| Compound | Functional | Interface energy E_int [J/m^2] |
|---|---|---|
| LaZn4 deposited on Ge(100) | ML-r²SCAN | 0.13 |
| CuGa2 deposited on ZnTe(110) | ML-r²SCAN | 0.71 |